{"formula": "Re(0001) on a Mg-terminated KMgF3(001) (cubic perovskite structure) substrate", "xc": "ML-r²SCAN+rVV10 with HSE06 band edges", "electron Schottky barrier [eV]": 4.68}